Estimated by a model fitted to DFT

| Compound | Symmetry | Case | Theory | Result |
|---|---|---|---|---|
| bixbyite In2O3 | Ia-3 | La on In's site next to Na on In's site | ML-predicted HSE | binding energy of the complex (positive means attraction) for (La_In-Na_In)′′ formed from La_In^× + Na_In′′ 0.12 eV |
| β-Si3N4 | - | substitutional Al on the Si site next to substitutional Li on the Si site | ML-predicted HSE | binding energy of the complex (positive means attraction) for (Al_Si-Li_Si)′′ formed from Al_Si′ + Li_Si′ -0.28 eV |
| 4H-SiC | - | interstitial F atom next to an interstitial N atom | ML-estimated HSE | binding energy of the complex (positive means attraction) for (F_i-N_i)′ formed from F_i′ + N_i^× 0.76 eV |
| monoclinic ZrO2 | - | interstitial Li atom next to an interstitial N atom | ML-estimated HSE | binding energy of the complex (positive means attraction) for neutral pair from neutral constituents 3.14 eV |
| alpha-quartz SiO2 | P3221 | Al on Si's site next to Se on O's site | ML-predicted HSE | binding energy of the complex (positive means attraction) for (Al_Si-Se_O)^•• formed from Al_Si^× + Se_O^•• 3.24 eV |
| ordered Hf0.5Zr0.5O2 | Pc | substitutional P on the Zr site next to an interstitial Li atom, ordered mixed crystal | surrogate HSE | binding energy of the complex (positive means attraction) for neutral pair from neutral constituents 2.18 eV |
| baddeleyite-type HfO2 | - | substitutional Ca on the Hf site next to substitutional Ca on the Hf site | ML-estimated HSE | binding energy of the complex (positive means attraction) for (Ca_Hf-Ca_Hf)′′ formed from Ca_Hf′′ + Ca_Hf^× 0.86 eV |
| alpha-Al2O3 | R-3c | substitutional Mg on the Al site next to an interstitial F atom | surrogate HSE | binding energy of the complex (positive means attraction) for neutral pair from neutral constituents 1.11 eV |
| wurtzite GaN | P63mc | Ba on Ga's site next to W on Ga's site | ML-estimated HSE | binding energy of the complex (positive means attraction) for (Ba_Ga-W_Ga)^× formed from Ba_Ga′ + W_Ga^• 0.7 eV |
| sinoite (Si2N2O) | - | substitutional F on the O site next to substitutional Mn on the Si site | surrogate HSE | binding energy of the complex (positive means attraction) for (F_O-Mn_Si)^• formed from F_O^• + Mn_Si^× 0.69 eV |
| rutile TiO2 | P42/mnm | Sc on Ti's site next to Si on Ti's site | ML-HSE | binding energy of the complex (positive means attraction) for E_F at midgap 0.03 eV |
| C | Fd-3m | Li-vacancy complex | ML-estimated HSE | binding energy of the complex (positive means attraction) for E_F at midgap 7.74 eV |
| diamond-cubic Ge | Fd-3m | substitutional S impurity next to an interstitial Cu atom | ML-HSE | binding energy of the complex (positive means attraction) for neutral pair from neutral constituents 0.79 eV |
| diamond cubic Si | Fd-3m | interstitial Co atom next to an interstitial Na atom | ML-HSE | binding energy of the complex (positive means attraction) for E_F at midgap -0.28 eV |
| beta-Ga2O3 | C2/m | K on Ga's site next to a vacancy of Ga | estimated HSE | binding energy of the complex (positive means attraction) for (K_Ga-V_Ga)′ formed from K_Ga′′ + V_Ga^• 2.52 eV |
| rutile SnO2 | P42/mnm | Si on Sn's site next to interstitial O | ML-estimated HSE | binding energy of the complex (positive means attraction) for (Si_Sn-O_i)^• formed from Si_Sn^× + O_i^• 0.98 eV |
| 2H-WS2 | P6_3/mmc | substitutional B on the W site next to substitutional I on the S site | estimated HSE | binding energy of the complex (positive means attraction) for E_F at the CBM 1.93 eV |
| 2H-MoS2 | P6_3/mmc | substitutional W on the Mo site next to a native S interstitial | ML-predicted HSE | binding energy of the complex (positive means attraction) for neutral pair from neutral constituents 0.21 eV |
| argutite (GeO2) | - | substitutional Ti on the Ge site next to an interstitial Cl atom | ML-HSE | binding energy of the complex (positive means attraction) for (Ti_Ge-Cl_i)^• formed from Ti_Ge^× + Cl_i^• 0.38 eV |
| zinc-blende ZnS | F-43m | O on S's site next to interstitial Li | surrogate HSE | binding energy of the complex (positive means attraction) for (O_S-Li_i)^• formed from O_S^× + Li_i^• 0.31 eV |
| ZrSiO4 | I4_1/amd | substitutional Ge on the Zr site next to a Zr vacancy | estimated HSE | binding energy of the complex (positive means attraction) for (Ge_Zr-V_Zr)^• formed from Ge_Zr^× + V_Zr^• 0.4 eV |
| zinc-blende GaAs | - | interstitial Cu atom next to an interstitial F atom | surrogate HSE | binding energy of the complex (positive means attraction) for (Cu_i-F_i)^× formed from Cu_i^• + F_i′ 0.56 eV |
| zinc-blende ZnSe | - | substitutional Mg on the Zn site next to a Zn vacancy | estimated HSE | binding energy of the complex (positive means attraction) for (Mg_Zn-V_Zn)′ formed from Mg_Zn^× + V_Zn′ 0.18 eV |
| MgO | Fm-3m | Sb on Mg's site next to a vacancy of Mg | ML-HSE | binding energy of the complex (positive means attraction) for (Sb_Mg-V_Mg)^• formed from Sb_Mg^••• + V_Mg′′ 2.73 eV |